Neural-network predictions.

According to ML-r2SCAN, Zn2Au4MgSr (space group R-3m, rhombohedral) has a reflectance (633 nm) of 76.6 %.
At the ML-r2SCAN level, Pt5NiHf2 (space group Pbam, orthorhombic) shows a reflectance (633 nm) of 58.2 %.
At the ML-r2SCAN level, Mo3MnTiZr (space group Pmma, orthorhombic) shows a reflectance (633 nm) of 61.8 %.
According to ML-r2SCAN, RhRuHoAs2 (space group I-4m2, tetragonal) has a reflectance (633 nm) of 50.4 %.
At the ML-r2SCAN level, ScY7Si4Se4 (space group P-42_1m, tetragonal) shows a reflectance (633 nm) of 38.1 %.
According to ML-r2SCAN, LaPd4Ga2Al (space group R-3m) has a reflectance (633 nm) of 72.1 %.
According to ML-r2SCAN, CoZnHfSc (space group F-43m, cubic) has a reflectance (633 nm) of 46.2 %.
According to ML-r2SCAN, SnLa3Si (space group Cmmm, orthorhombic) has a reflectance (633 nm) of 51.4 %.
According to ML-r2SCAN, SrAu6Sb2 (space group Amm2) has a reflectance (633 nm) of 56.1 %.
According to ML-r2SCAN, Cu4PdNiGd2 (space group Amm2, orthorhombic) has a reflectance (633 nm) of 55.0 %.
At the ML-r2SCAN level, RuNi2YB (space group P4/mmm, tetragonal) shows a reflectance (633 nm) of 56.8 %.
According to ML-r2SCAN, ordered NiAl0.25Ga0.75 (space group P4/mmm, tetragonal) has a reflectance (633 nm) of 36.9 %.